According to ML-r²SCAN+rVV10, Cs3Tm2Cu4Br13 [Pn-3] has a universal anisotropy index of 0.24.
At the ML-r²SCAN+rVV10 and r²SCAN level, Bi2FeF12 [P-1] shows an electron Frohlich coupling of 3.4.